Machine-learning estimates, not calculations

Na(100) (Im$\bar{3}$m)/NbIr$_{3}$(110) (Pm$\bar{3}$m) interface; estimated r²SCAN+rVV10; work of separation 2.01 J/m^2
InGaO$_{3}$(10$\bar{1}$2) (P6$_{3}$/mmc)/SiO$_{2}$(101) (I$\bar{4}$2d) interface; estimated r²SCAN+rVV10; work of separation 2.45 J/m^2
Ti$_{3}$O(10$\bar{1}$0) (P$\bar{3}$1c)/PrHg(100) (Pm$\bar{3}$m) interface; estimated r²SCAN+rVV10; work of separation 2.5 J/m^2
Y(0001) on Ti$_{2}$N(111); estimated r²SCAN+rVV10 (remark: this method has passed no lab check, and failed one on pairs that react); work of separation 2.53 J/m^2
WSi$_{2}$(001) (I4/mmm)/Ti$_{5}$Al$_{2}$C$_{3}$(0001) (R$\bar{3}$m) interface; estimated r²SCAN+rVV10; work of separation 4.7 J/m^2
Ti$_{2}$AlC(0001) (P6$_{3}$/mmc)/YRh$_{2}$(100) (Fd$\bar{3}$m) interface; estimated r²SCAN+rVV10; work of separation 4.21 J/m^2
TaSb$_{2}$(20$\bar{1}$) (C2/m)/Bi$_{4}$Se$_{3}$(0001) (R$\bar{3}$m) interface; estimated r²SCAN+rVV10; work of separation 0.53 J/m^2
CrSi$_{2}$(10$\bar{1}$0) (P6$_{2}$22)/CdCN$_{2}$(01$\bar{1}$2) (R$\bar{3}$m) interface; estimated r²SCAN+rVV10; work of separation 1.51 J/m^2